Within ML-DFT-r2SCAN, tetragonal Ag₂SiP₂ (I-42d, #122) is found to have an average linear thermal expansion coefficient at 300 K of 10.3 ppm/K.

CdYBi (P21/m) was studied in ML-r2SCAN, quasi-harmonic to first order, where its mean linear thermal expansion coefficient at 300 K from r2SCAN equals 15.6 ppm/K.

Within ML-r2SCAN, quasi-harmonic to first order, tetragonal UCu₃SiNi₂ (P4mm, #99) is found to have a mean linear thermal expansion coefficient at 300 K from r2SCAN of 13.0 ppm/K.

Within ML-DFT-r2SCAN, tetragonal molybdenum monoboride is found to have an average linear thermal expansion coefficient at 300 K of 5.5 ppm/K.